| Formula | Symmetry | Case | Theory | Formation energy of a pair of neighbouring anti-site defects [eV] |
|---|---|---|---|---|
| GeSe2 | Pbca, #61 | paired Ge-on-Se and Se-on-Ge antisites, charge: 0 | ML-r2SCAN+rVV10 | 2.52 |